# Approximate values from a learned model (not simulated directly)

With an ML model of a learned potential, we obtain for amorphous As90La10 oxynitride with 25% N a mass density (ρ) of 4.3 g/cm3.
With an ML model of a learned potential, we obtain for SiAsTeS glass (atomic ratio Si:As:Te:S = 12:8:8:72) a mass density (ρ) of 2.4 g/cm3.
With an ML model of a learned potential, we obtain for Si–Al–O–N glass (25.6 at.% Si, 13.8 at.% Al, 38.2 at.% O and 22.4 at.% N) a mass density (ρ) of 2.7 g/cm3.
Calculations on Al–Si–Hf–O glass (24.3 at.% Al, 9.7 at.% Si, 3.4 at.% Hf and 62.6 at.% O) with an ML model of a learned potential yield a mass density (ρ) of 3.2 g/cm3.